Output of a DFT surrogate for materials that may not exist (not calculations)

* film of Os3Rh on a-Al2O3, with 2 interfacial O atoms per nm²: ML-r2SCAN meta-GGA (remark: a learned potential made the glass; this method failed a lab check) Φ_m,eff 5.01 eV
* TiSi3 on amorphous HfSiO4 with 2 O/nm² between them: ML-r2SCAN meta-GGA (remark: a learned potential made the glass; this method failed a lab check) Φ_m,eff 4.40 eV
* crystalline HfMoC2 on amorphous SiO2: ML-r2SCAN meta-GGA (remark: a learned potential made the glass; this method failed a lab check) Φ_m,eff 3.94 eV
* film of largely disordered AuNb on a-HfO2, with 4.5 interfacial O atoms per nm²: ML-r2SCAN meta-GGA (remark: a learned potential made the glass; this method failed a lab check) Φ_m,eff 4.38 eV